# A fitted model's guesses for possibly hypothetical materials

ML-r2SCAN run on MgAl4Zn7 in R3 finished: density of states at the Fermi level = 0.291 per eV per atom
ML-r2SCAN run on Co7(HAsO4)4(AsO4)2 in P-1 finished: predicted direct gap Eg^dir = 1.80 eV
ML-r2SCAN run on ScSnSi in Pna21 finished: interband contribution to ε2 at 0.75 eV = 43.0
ML-r2SCAN run on Sr3Mg2CdZn3Sb6 in P31m finished: hole DOS effective mass = 0.67 m₀
ML-r2SCAN+rVV10 with HSE06 band edges run on Ag2BaSiTe4 in I-42m, antisite Te on the Ba sublattice (remark: further charges may be stable) finished: (0/-) CTL below the CBM = 0.42 eV
ML-r2SCAN run on Sr3Ni4As4 in Immm finished: elastic stiffness constant C66 = 35.6 GPa
ML-r2SCAN run on NbReAl in P-62m finished: σ_abs/V for a small spherical nanoparticle in water at λ = 700–1350 nm = 2.43 μm²/μm³
ML-r2SCAN and HSE06 run on PtTaBiO6 in P42nm finished: elastic stiffness constant C66 = 177.7 GPa
ML-r2SCAN run on Zn6Al in P4/mmm finished: elastic stiffness constant C12 = 71 GPa
ML-HSE06+D3 run on AuInSnTe4 in P2/m finished: net magnetic moment μ = 0.000 μB per atom
ML-r2SCAN run on LaRe7Si9Ir3W7 in I4/mmm finished: unscreened Drude ħω_p = 2.58 eV
ML-r2SCAN+rVV10 run on Cu2HgGeSe3O in Cm finished: cohesive energy per atom with spin-orbit coupling (SOC) = 3.34 eV per atom
ML-r2SCAN run on W2PdPt3 in Pmm2 finished: total DOS at the Fermi energy calculated with SOC = 0.516 per eV per atom
ML-r2SCAN run on Hf3TiSi4 in Pm finished: root mean square (RMS) electron velocity on the Fermi surface = 4.49 ×10⁵ m/s
ML-r2SCAN run on Hf2FeVZr4 in P2/m finished: Young's modulus E = 120 GPa
ML-r2SCAN run on Ra2Mg17 in R-3m finished: elastic stiffness constant C44 = 20.9 GPa
ML-r2SCAN run on Ti6PdIn in Pm-3 finished: elastic stiffness constant C11 = 217 GPa
ML-r2SCAN run on HgTi(PO4)2 in C2/m finished: energy separation between the two highest valence bands = 0.207 eV
ML-r2SCAN run on SrCa3Co in Pm-3m finished: interband contribution to ε2 at 5 eV = 1.89
ML-r2SCAN+SOC run on BeZnSnGeP4 in I-4 finished: conduction-band spin splitting = 0.0 meV
ML-r2SCAN+rVV10 and r2SCAN run on Ca2YbAsCl3 in P4/mmm finished: binding energy E_pol of a hole polaron = 132 meV
ML-r2SCAN shifted to the HSE06 gap run on Y2OsH6 in Fm-3m finished: η_max of an ideal 0.5 μm thick solar cell (direct transitions only) = 9.8 %
ML-HSE06 run on BaTi5Mn2TcO12 in Fmmm finished: n = 2.49
ML-r2SCAN run on Te2WYC4 in P2/m finished: interband contribution to ε2 at 0.5 eV = 12.4